| formula | symmetry | theory | ħω of the lowest plasmon [eV] |
|---|---|---|---|
| CaTl | Pm3̄m, No. 221 | ML-r2SCAN meta-GGA | 10.5 |